Values estimated by a neural network.

According to ML-DFT (r2SCAN), SbNb₈W₃O₃₂ (P1, No. 1) has an energy of formation of -2.56 eV/atom.
According to ML-DFT (r2SCAN), GeSiSeS glass (atomic ratio Ge:Si:Se:S = 10:35:10:45) (remark: a learned potential made the glass) has a static dielectric constant of 7.03.
According to ML-hybrid DFT (HSE06), Zr on Y's site in Y3BiO6 (I41/acd) (remark: further charges may be stable) has a transition level above valence band (+1/0) of 2.57 eV.
At the ML-r2SCAN with hybrid band edges level, amorphous Hf0.8Nb0.2O2.1 on Ga2AsP (remark: a learned potential made the glass; this method failed a lab check) shows an electron barrier of 1.01 eV.
According to ML-r2SCAN+rVV10, copper zinc silicon sulfide (I-4, No. 82) has a mean lattice thermal conductivity with one isotope of each element at 300 K by the Boltzmann equation in r2SCAN of 7.1 W/(m K).
According to ML-hybrid DFT (HSE06), amorphous As22Te34Se44 (remark: a learned potential made the glass) has an estimated gap without tail states of 1.64 eV.
At the ML-r2SCAN with HSE06's shift level, SbTeSeS glass (atomic ratio Sb:Te:Se:S = 24:10:39:27) (remark: a learned potential made the glass; this method failed a lab check) shows an estimated Tauc gap of 1.14 eV.
According to ML-hybrid DFT (HSE06), SrIn2O4 (Pnma) has an estimated band gap of 3.52 eV.
According to ML-DFT (r2SCAN), a MgB₁₂N₂(010) slab (Imma, No. 74) (from the bulk band edges) has an ionization energy of 5.18 eV.
At the ML model of a dielectric-dependent hybrid+SOC level, the interface of Sr₀.₅Pb₀.₅Zr₀.₅Hf₀.₅O₃ with AgSbO₃ on SrSnO₃(001) (remark: this method failed a lab check) shows an electron barrier from the first layer into the second of -3.35 eV.
According to ML-r2SCAN+rVV10, a pair of Co_Sb and Sb_Co antisite defects in HfCoSb (F-43m, No. 216) (charge: 0) has an energy to exchange two nearby atoms of 5.41 eV.
According to ML-hybrid DFT (HSE06), La₃Sc₂V₅S₂₀ (P2₁, No. 4) has an estimated band gap of 1.54 eV.